monolayer Sb2Te3 supported on Sn(100); ML-r²SCAN+rVV10 with HSE06 band edges (remark: this method failed a lab check); electron barrier: -0.1 eV